Approximate values: calculated results with some random noise added.

When Be on Ga's site next to S on N's site in wurtzite GaN (P63mc) is treated with approximate r²SCAN, the E_rel (lowest found at r = 3.74 Å, q = 0, zero at the nearest pair) is 0.7 eV.
Going by approximate r²SCAN, the E_rel (lowest found at r = 4.34 Å, q = +3, zero at the nearest pair) for a Zr–vacancy defect pair (Zr(In)–Va(O)) in bixbyite indium(III) oxide should be -0.27 eV.
For a system consisting of a P–P defect pair (P(Ge)–P(Ge)) in diamond-cubic germanium (Fd-3m), the approximate r²SCAN E_rel (lowest found at r = 5.68 Å, q = +2, zero at the nearest pair) is -0.50 eV.
The table lists the approximate r²SCAN E_rel (lowest found at r = 4.54 Å, q = +1, zero at the nearest pair) for an As–Sn defect pair (As(N)–Sn(Ga)) in hexagonal gallium(III) nitride as about -0.27 eV.
Going by approximate r²SCAN, the E_rel (lowest found at r = 4.34 Å, q = 0, zero at the nearest pair) for a F–N defect pair (F(O)–N(O)) in corundum (aluminum oxide) should be about 0.84 eV.
According to approximate r²SCAN, the E_rel (lowest found at r = 3.08 Å, q = +2, zero at the nearest pair) for a Ge–S defect pair (Ge(Al)–S(N)) in wurtzite aluminum nitride (P63mc) equals about 0.10 eV.
Note on an Al–N defect pair (Al(Ga)–N(O)) in IGZO (P2/m, compositionally ordered alloy): E_rel (lowest found at r = 3.92 Å, q = -1, zero at the nearest pair) with approximate r²SCAN is -0.5 eV.
Using approximate r²SCAN, we find that the E_rel (lowest found at r = 4.4 Å, q = -3, zero at the nearest pair) for a B–Mg defect pair (B(C)–Mg(Si)) in 4H-silicon carbide (remark: B_C–Mg_Si can rearrange into a lower defect) is about -1.08 eV.
Checked the approximate r²SCAN E_rel (lowest found at r = 2.95 Å, q = 0, zero at the nearest pair) for Be on C's site next to S on C's site in C (Fd-3m) and got about 2.7 eV.
The predicted E_rel (lowest found at r = 3.93 Å, q = +3, zero at the nearest pair) for a F–vacancy defect pair (F(O)–Va(O)) in cubic yttria, using approximate r²SCAN, is about -0.06 eV.
Result for a Cl–Sn defect pair (Cl(O)–Sn(Zn)) in wurtzite zinc(II) oxide, approximate r²SCAN level, E_rel (lowest found at r = 4.57 Å, q = +3, zero at the nearest pair): -0.6 eV.
The approximate r²SCAN number for the E_rel (lowest found at r = 4.57 Å, q = +2, zero at the nearest pair) of a F–Ga defect pair (F(O)–Ga(Zn)) in wurtzite zinc(II) oxide (P63mc) is about -0.60 eV.
The value we adopt for the approximate r²SCAN E_rel (lowest found at r = 3.56 Å, q = -1, zero at the nearest pair) of Be on C's site next to N on C's site in C (Fd-3m) is 2.68 eV.
Property: E_rel (lowest found at r = 4.56 Å, q = 0, zero at the nearest pair); system: a F–N defect pair (F(O)–N(O)) in hexagonal lanthana; approximate r²SCAN value: about -0.1 eV.
The approximate r²SCAN E_rel (lowest found at r = 3.73 Å, q = 0, zero at the nearest pair) for a F–Lu defect pair (F(O)–Lu(Hf)) in monoclinic hafnia is about 0.5 eV.
Approximate r²SCAN E_rel (lowest found at r = 4.41 Å, q = -2, zero at the nearest pair) for Ga on Ge's site next to N on O's site in rutile GeO2 (P42/mnm): -0.55 eV.
For the E_rel (lowest found at r = 4.16 Å, q = +1, zero at the nearest pair) for a Cl–Ga defect pair (Cl(O)–Ga(Al)) in sapphire (aluminum oxide), the approximate r²SCAN value is about 0.18 eV.
